ML estimates for real and hypothetical materials (not first-principles results).

| Crystal | Space group | Theory | Result |
|---|---|---|---|
| Mo₃ZnNb₈TiO₂₆ | Cm, monoclinic | ML-DFT-r2SCAN | high-frequency dielectric constant ε_∞ 8 |
| RbH19C15N2O2 | P63/m | ML-DFT-r2SCAN | m_h 10 m₀ |
| VBr₃·6H₂O | P2₁/c, monoclinic | ML-r²SCAN+rVV10 | bulk modulus K 19 GPa |
| Th₅Sb₄Te(103) slab | Immm, orthorhombic | ML-r²SCAN+rVV10 | surface energy per unit area 0.9 J m-2 |